Machine-learning estimates, not calculations

formula & functional & remark & work of separation [J/m²] \\
\hline
fcc Co(111)/orthorhombic RuP$_2$(101) junction & ML-predicted r2SCAN+rVV10 & this method failed a lab check: work of separation & 3.38 \\